| Formula | Functional | Remark | Electron barrier [eV] |
|---|---|---|---|
| Fd-3m MgCu2(111) on P63/mmc MgMoN2(0001), fit 3 | ML-r2SCAN+rVV10 with HSE06 band edges | this method failed a lab check | 1.46 |
| copper(100) on an aluminum niobate (001) substrate | ML-r2SCAN+rVV10 with HSE06 band edges | this method failed a lab check | 0.66 |
| tungsten monoboride (001) on a Si3Ge(110) [diamond structure (100)] substrate | ML-r2SCAN+rVV10 with HSE06 band edges | this method failed a lab check | 0.32 |
| iridium(111) on a trigonal neodymium oxytelluride (0001) substrate | ML-r2SCAN+rVV10 with HSE06 band edges | this method failed a lab check; 4f levels left out | 1.40 |
| Pnma PtSi(101) on R-3m KNdTe2(10-14) | ML-r2SCAN+rVV10 with HSE06 band edges | this method failed a lab check; 4f levels left out | 0.76 |
| Im-3m W(100) on P-4m2 InGaAs2(001) [zincblende (100)] | ML-r2SCAN+rVV10 with HSE06 band edges | this method failed a lab check | 0.10 |
| palladium silicide (11-21) on a zinc oxide (11-20) substrate | ML-r2SCAN+rVV10 with HSE06 band edges | this method failed a lab check | 0.15 |
| C2/m TaSb2(20-1) on R-3 MgPSe3(0001) | ML-r2SCAN+rVV10 with HSE06 band edges | this method failed a lab check | 1.28 |